Estimates, from a fitted model

Columns: ML-estimated total thermal conductivity [W/(m K)]; ML-estimated volume per atom [Å³]
Ho₁.₉₉Co₀.₀₁O₃: 8.0 14.80
CuZnO2 (space group R-3m): 5.9 10.74
RhLiS₂ (space group Pna2₁): 4.6 15.72
SiPPd: 10 15.96
MnSbSe: 2.5 22.9
Zn₀.₈₄Tb₀.₀₃₂Be₀.₀₀₈Mg₀.₁₂Se: 3.3 23.3
TlSe₂: 0.61 28.0
Zn₀.₆₈Be₀.₃₂Se: 5.5 20.7